Machine-learning estimates for possibly hypothetical materials (not calculations):

an ML model of a dielectric-dependent hybrid + SOC run on β-Lu2O3/β-(Al0.25Ga0.75)2O3 heterostructure grown on β-Al1.25In0.25Ga0.5O3(001) (remark: this method failed a lab check) finished: conduction band lineup (second layer measured from the first layer) = -1.25 eV
an ML model of a dielectric-dependent hybrid + SOC run on BaHf0.75Ge0.25O3/K0.5Na0.5NbO3 heterostructure grown on BaSnO3(001) (remark: this method failed a lab check) finished: conduction band lineup (second layer measured from the first layer) = -2.66 eV